Rough figures, taken from calculations and perturbed at random.

The approximate HSE06 number for the migration barrier height along [0 0 1] of Sn migration by the vacancy mechanism in HfO2 (P21/c, monoclinic, on Hf's site, paired with a vacancy of Hf, charge -4) is 3.09 eV.
Entry for F on O's site next to Ga on Al's site in α-Al2O3 (R-3c): approximate HSE06 pairing energy for E$_{F}$ at the VBM (energy cost of separating the pair) = -0.63 eV.
Approximate r2SCAN+rVV10 with HSE06 band edges conduction-band offset (AlOCl minus Mo$_{0.75}$W$_{0.25}$S$_{2}$) for the 2D heterostructure aluminum oxychloride/Mo$_{0.75}$W$_{0.25}$S$_{2}$: 2.88 eV.
For a system consisting of an As–Sn defect pair (As$_{C}$–Sn$_{C}$) in cubic diamond (carbon) (remark: As_C–Sn_C(+1) may not be converged), the approximate r2SCAN ΔE relative to the closest pair (lowest found, q = +1, d = 3.56 Å) is -2.91 eV.
The table lists the approximate r2SCAN ΔE relative to the closest pair (lowest found, q = 0, d = 4.52 Å) for an In–Sb defect pair (In$_{Si}$–Sb$_{Si}$) in elemental silicon (Si) as 0.2 eV.
Using approximate HSE06 with spin–orbit coupling, we find that the valence-band offset (GaAs$_{0.4375}$P$_{0.5625}$ minus In$_{0.125}$Al$_{0.875}$As$_{0.125}$P$_{0.875}$) for the GaAsP (56.25% P)–In$_{0.125}$Al$_{0.875}$As$_{0.125}$P$_{0.875}$ heterointerface, pseudomorphic on GaAs$_{0.4375}$P$_{0.5625}$(001) is 0.7 eV.
Approximate r2SCAN puts the three-dimensional diffusion barrier (upper limit) for Al-vacancy-assisted migration of Al-site B in aluminium nitride (AlN) (3- charge state) at 2.33 eV.
For the orthorhombic ruthenium diantimonide (110)/cubic dysprosium oxide (110) heterojunction (remark: 4f levels left out), we find the approximate r2SCAN+rVV10 with HSE06 band edges conduction-band offset (RuSb$_{2}$ minus Dy$_{2}$O$_{3}$) to be -2.21 eV.
System: a Cl–N defect pair (Cl$_{O}$–N$_{O}$) in baddeleyite (zirconium oxide) (remark: the host may rearrange around Cl_O–N_O(+2)); functional: approximate r2SCAN; (2+/0) charge transition level above the VBM: about 1.12 eV.
